Rough figures, taken from calculations and perturbed at random

Calculations on Al in place of one Zr atom next to Mg at a Hf site in HfZrO4 [Pc] (an ordered alloy) with approximate HSE06 (remark: Al_Zr–Mg_Hf can rearrange into a lower defect) yield a binding energy (attraction positive) for Al_Zr(-1) + Mg_Hf(-2) → Al_Zr–Mg_Hf(-3) of -0.11 eV.
Calculations on the 0 state of He_i in C [Fd-3m] (diamond-cubic) with approximate r2SCAN yield a migration barrier (in all three dimensions) of 2.27 eV.